Surrogate-model predictions

With ML-predicted HSE06, we obtain for the Al_Hf-O_i pair in polar orthorhombic HfO2 a binding energy associated with Al_Hf(0) + O_i(+2) → Al_Hf–O_i(+2) of 1.23 eV. With surrogate HSE06, we obtain for a complex of Ca substituting for Al and substitutional Sn on the Al sublattice in wurtzite AlN a defect-pair binding energy for Ca_Al(-1) + Sn_Al(+1) → Ca_Al–Sn_Al(0) of 0.53 eV. With ML-predicted HSE06, we obtain for C occupying one Si site with Sc at a site normally held by Si as its nearest neighbour in β-Si3N4 a defect-pair binding energy for C_Si(-1) + Sc_Si(-1) → C_Si–Sc_Si(-2) of 0.34 eV. Calculations on Be replacing a Si atom paired with an O atom at an interstitial site in α-quartz SiO2 with surrogate HSE06 yield a binding energy associated with Be_Si(0) + O_i(+1) → Be_Si–O_i(+1) of 2.81 eV. Calculations on In at a site normally held by La as a nearest neighbour of one C atom in an interstitial position in hexagonal La2O3 with estimated HSE06 yield a binding energy of the complex formed via In_La(0) + C_i(+4) → In_La–C_i(+4) of 0.95 eV. With estimated HSE06, we obtain for a complex of Y in place of one Ga atom and a Li_i interstitial in wurtzite GaN in P63mc a binding energy (positive if they attract) (Fermi level at the valence band's top) of 0.11 eV. Calculations on a single K interstitial and the B-on-Mo substitution side by side in bulk 2H-MoS2 with ML-estimated HSE06 yield a binding energy (positive if they attract) (Fermi level at the conduction band's bottom) of 1.6 eV. Calculations on Ag on Ga's site next to Fe on Ga's site in β-Ga2O3 with ML-HSE06 yield a binding energy for E_F pinned at the conduction band's bottom of -0.31 eV. Calculations on substitutional Br on the O site adjacent to interstitial N in Hf0.5Zr0.5O2 in hafnia's polar orthorhombic form, with Hf and Zr in alternate (001) planes with surrogate HSE06 yield a fixed-charge binding energy for Br_O(+1) + N_i(-1) → Br_O–N_i(0) of 0.39 eV. With ML-predicted HSE06, we obtain for S substituting for N next to a Cu interstitial in h-BN in P63/mmc a pair binding energy (S_N(+1) + Cu_i(0) → S_N–Cu_i(+1)) of 0.68 eV. With surrogate DFT-HSE06, we obtain for a Sc-for-Cu substitution paired with an interstitial vanadium atom in cuprite Cu<sub>2</sub>O an E<sub>b</sub> for (Sc<sub>Cu</sub>-vanadium<sub>i</sub>)<sup>×</sup> formed from Sc<sub>Cu</sub><sup>×</sup> + vanadium<sub>i</sub><sup>×</sup> (isolated defects minus complex) of 0.89 eV. Calculations on Sb on the Al site paired with a V_O vacancy in θ-Al2O3 with ML-predicted HSE06 yield a binding energy for E_F pinned at mid-gap of 2.16 eV.